Rough figures, taken from calculations and perturbed at random

compound  symmetry  system  method  +1/0 level, VBM-referenced [eV]
4H-SiC  P63mc  1NN complex of Si on the C sublattice with the C-on-Si substitution  approximate HSE06  0.79